{"formula": "CdNb2O6", "sg": "Fm-3m", "xc": "ML-r2SCAN", "crystal binding energy relative to isolated atoms [eV/atom]": 5.9}